# Values estimated by a neural network for real and hypothetical materials

According to ML-r2SCAN+rVV10, orthorhombic Rb2CaI3Cl [Immm] has a hole mass of 2.26 m_e.